Every entry in this file is a machine-learned estimate of what the listed functional would return, not a calculated or measured result. Some random noise has been added.

For the segregation energy per dopant atom of one B atom in an interstitial position located at the SiGe(110)/TiSi2 boundary (remark: an idealized interface), ML-predicted r2SCAN yields -4.0 eV.
In this work, the complex binding energy (sum of the two neutral formation energies minus that of the neutral pair) for a pair of adjacent defects in fluorite CeO2 comprising Be on the Ce sublattice and an empty O lattice site at the ML-predicted HSE06 level is 3.09 eV.
Checked the ML-predicted HSE06 defect binding energy (pair and separate parts all uncharged, positive means bound) for Ge (Fd-3m) with a single Ni interstitial sitting right next to Sn on the Ge sublattice and got about 0.1 eV.
Going by ML-predicted r2SCAN, the relaxed separation work for Cr(110) on Sn-ended Zr2SnC(0001) (211 MAX structure) with Cl at 1/4 monolayer coverage where the two meet (remark: not checked against measurements) should be about 0.2 J/m2.
[ML-predicted HSE06] The neutral complex binding energy for an interstitial Ti atom captured by the V_O defect in Ga2O3 (C2/m) is about 1.55 eV.
Within ML-predicted r2SCAN+rVV10, the film-substrate work of separation (including relaxation, with the impurity remaining on the surface where it is more stable) for Os(0001) on B-ended TiB2(0001) (aluminium diboride structure) with 1.1e15 Cl atoms per square centimetre trapped beneath the film (remark: this method has passed no lab check, and failed one on pairs that react) comes to about 1.1 J/m2.
The ML-predicted HSE06 functional places the binding energy (cost of moving the two defects far apart, all species neutral) for germanium containing substitutional Si and substitutional La on the Ge site as nearest neighbours at 0.1 eV.
Based on ML-predicted HSE06, the pair binding energy (energy of the isolated neutral defects minus that of the neutral pair) for silicon with a substitutional Bi atom sitting right next to the Ti-on-Si substitution is estimated at 1.5 eV.
[ML-predicted r2SCAN+rVV10] The relaxed interfacial work of separation for Pt(001) on X1 oxyorthosilicate-type La2SiO5(100) with 2/3 ML of Zr trapped beneath the film (remark: this method failed a lab check: a work of adhesion's change between two substrates) is 1.4 J/m2.
The film-substrate work of separation (including relaxation, with the impurity remaining on the surface where it is more stable) obtained with ML-predicted r2SCAN for an overlayer of Cu(111) on MnP-type NiGe(111) with Cl at a dose of 8.6e14 cm^-2 at the buried interface (remark: not checked against measurements) is about 0.4 J/m2.
Q: What is the ML-predicted r2SCAN solute segregation energy (energy with the dopant at its preferred interface site less that with it in the semiconductor) for substitutional Zn at the boundary between Si(001) and a film of Mo3Ge (remark: an idealized interface)? A: about -1.30 eV.
For a complex of one vacancy and two Bi and one Si on adjoining lattice sites in germanium, the ML-predicted HSE06 full dissociation energy (cost of separating the cluster into a vacancy and individual dopants, all neutral) is about 3.4 eV.
With ML-predicted r2SCAN, the interface segregation energy (lowest-energy interface site minus semiconductor bulk site) for the Mg_Ge substitutional defect at the boundary between Ge(111) and a film of Zr2Si (remark: an idealized interface) is -1.8 eV.
